Formula, Symmetry, System, Theory, Remark, Result
Sr2Ge, Pnma, "Ti on Ge's site, in the growth that favours it most", ML-r2SCAN with HSE06 band edges, further charges may be stable, formation energy with the Fermi level at midgap 1.50 eV
Sr4Hf3SnO12, P-1, "Ge on Sr's site, in the growth that favours it most", ML-r2SCAN with HSE06 band edges, further charges may be stable, formation energy with the Fermi level at midgap 2.27 eV
Sn2BeCaAs4, I-4, "beryllium antisite on the calcium site, at the chemical potential limit most favorable to the defect", ML-r2SCAN+rVV10 with HSE06 band edges, further charges may be stable, formation energy with the Fermi level at midgap 0.47 eV
Ti3Ba4O10, Fmm2, "yttrium on the barium site, at the chemical potential limit most favorable to the defect", ML-r2SCAN with HSE06 band edges, further charges may be stable, formation energy with the Fermi level at midgap -1.04 eV
Cu2CdGeTe3S, Cm, "Cu vacancy, in the growth that favours it most", ML-r2SCAN+rVV10 with HSE06 band edges, further charges may be stable, formation energy with the Fermi level at midgap 0.05 eV
ScNbO4, Cmmm, F on O's site, "an ML model of the study of a defect (r2SCAN, against HSE06's band edges)", further charges may be stable, "defect formation energy E_f (E_F at midgap, most favorable chemical potentials) -1.16 eV"
WCa3N4, Pnna, "interstitial lithium, at the chemical potential limit most favorable to the defect", ML-r2SCAN with HSE06 band edges, further charges may be stable, formation energy with the Fermi level at midgap 0.21 eV
ditin trisulfide (Sn2S3), Pnma, "interstitial hydrogen, at the chemical potential limit most favorable to the defect", ML-r2SCAN+rVV10 with HSE06 band edges, further charges may be stable, formation energy with the Fermi level at midgap 1.06 eV